Learned estimates of DFT results for possibly hypothetical materials (not first-principles results)

SrCu2O3 (Immm, #71) was studied in ML-r2SCAN, where its average sound velocity equals 3.4 km s⁻¹. Within ML-r2SCAN, LaMg4Co2 (P42/mnm) is found to have an average sound velocity of 2.8 km s⁻¹. Mn24Ga32PdPt7 (P-3, #147) was studied in ML-r2SCAN, where its average sound velocity equals 2.6 km s⁻¹. Cs2W2O7 (P-1, #2) was studied in ML-r2SCAN, where its average sound velocity equals 1.7 km s⁻¹. Within ML-r2SCAN, Ba3Zn4Sn2 (C2/m) is found to have an average sound velocity of 2.2 km s⁻¹. FeAlGe (I4mm, #107) was studied in ML-r2SCAN, where its average sound velocity equals 3.9 km s⁻¹. Within ML-r2SCAN+rVV10, CaLa2SbN (P4/mmm, #123) is found to have an average sound velocity of 3.0 km s⁻¹. Within ML-r2SCAN, ZnCu8Ni4Bi15Pd2 (P4/mmm, #123) is found to have an average sound velocity of 1.6 km s⁻¹.